Estimates from a network trained on simulations for possibly hypothetical materials.

compound	space group	functional	L* (CIELAB colour)
HoSc3GaNi8Rh2	Cmm2, orthorhombic	ML-DFT (r2SCAN)	81.2
HfOsAs	P31m, trigonal	ML-r2SCAN+rVV10	74.4
Nb3WMo8	Immm, orthorhombic	ML-DFT (r2SCAN)	81.0
MgCdSi	Imm2, orthorhombic	ML-DFT (r2SCAN)	81.2
Y2BaIn	P4/mmm	ML-DFT (r2SCAN)	76.2
Al11Ni10Rh12Pb4	I4/m, tetragonal	ML-DFT (r2SCAN)	78.5
Nb3VSi12	R-3m	ML-DFT (r2SCAN)	76.0
Ag3SeF2	Immm	ML-DFT (r2SCAN)	59.9
CuAl3	Cmcm, orthorhombic	ML-DFT (r2SCAN)	90.7
La4Fe2Ag5	P3m1	ML-DFT (r2SCAN)	80.0
AgGa4Al3	C2/m	ML-DFT (r2SCAN)	94.7
Co2PdZn8	Immm, orthorhombic	ML-DFT (r2SCAN)	80.8
In3Ga2Bi2	C2/m, monoclinic	ML-r2SCAN+rVV10	89.2
TiSiZn	P63/mmc, hexagonal	ML-DFT (r2SCAN)	75.5
Zr4GeN2	Cmcm, orthorhombic	ML-DFT (r2SCAN)	76.2
Sc3SMg2In3	P-62m, hexagonal	ML-DFT (r2SCAN)	77.9